# Values estimated by a neural network for known or invented materials

According to ML-r2SCAN+rVV10, bilayer AcOCl (remark: this method failed a lab check) has a work of separation of 0.395 J/m².
According to ML-r²SCAN, the (001) surface of Lu2V2O7 (I-4m2) has an ionization energy of 4.22 eV.
According to ML-r2SCAN+rVV10 with HSE06 band edges, R-3m CdCl2(0001) on C2/c ZnSiO3(100) has a valence offset (film less substrate) of -1.82 eV.
According to ML-r2SCAN with hybrid band edges, a-Ga₀.₆Ti₀.₄O₁.₄₆N₀.₁₆/InSb (remark: a learned potential made the glass; this method failed a lab check) has an electron barrier of 2.03 eV.
According to ML-r²SCAN, a (001) slab of NiIr₃ (I4/mmm) has a work function of 5.00 eV.
According to ML-r2SCAN+U, Sn₃HfO₈ (P2) has an energy of formation of -2.39 eV/atom.
According to ML-r2SCAN+rVV10, Ba₂MgCaSe₄ (P2/m) has a bulk modulus of 47.9 GPa.
According to ML-r2SCAN with hybrid band edges, amorphous Pr0.7Ga0.3O1.5 on monolayer MoSe2 (remark: a learned potential made the glass; this method failed a lab check; 4f levels left out) has an electron barrier of 2.78 eV.
At the ML-r²SCAN level, BaSr₂MgCuSn₆ (R3̄m) shows an energy of formation of -0.48 eV/atom.
According to ML-r2SCAN+rVV10, Pt(111) on Mo-ended SrMoO3(001) (cubic perovskite structure) (remark: this method failed a lab check) has a work of separation of 2.49 J/m².
At the ML-r2SCAN with HSE06's shift level, amorphous Hf73Mg27 oxynitride with 39% N (remark: a learned potential made the glass; this method failed a lab check) shows an estimated Tauc gap of 3.55 eV.
According to ML-HSE, amorphous As75Mg25 oxide (remark: a learned potential made the glass) has an estimated gap with tail states of 4.39 eV.